Y2Si3Bi2Te6As6Se12 (P1) was studied in ML-HSE06 with spin-orbit coupling, where its predicted band gap equals 0.81 eV.
Mg20Te7AsP7Se (P-3m1) was studied in ML-r²SCAN+rVV10, where its bulk elastic modulus equals 56 GPa.